Formula; Functional; Free energy change per solute atom on segregation from the bulk to grain boundaries [eV]
P in the Cu matrix (T = 900 K); ML-r²SCAN; -0.83
Se in the Ag matrix (T = 800 K); ML-r²SCAN; -0.31
Sr in the Pt matrix (T = 850 K); ML-r²SCAN; -1.45
Ga in the Cu matrix (T = 450 K); ML-r²SCAN; -0.23
Mn in the Cu matrix (T = 900 K); ML-r²SCAN; -0.23
Te solute in hcp Co at 850 K; ML-r²SCAN; -0.75
F in the Au matrix (T = 700 K); ML-r²SCAN; -0.44
Rh in the Co matrix (T = 550 K); ML-r²SCAN; -0.23
Zn in the Rh matrix (T = 550 K); ML-r²SCAN; -0.24
Sc in the Ni matrix (T = 500 K); ML-r²SCAN; -0.96
Y in Ag at 700 K; ML-r²SCAN; -0.39
Ir in the Pt matrix (T = 550 K); ML-r²SCAN; 0.04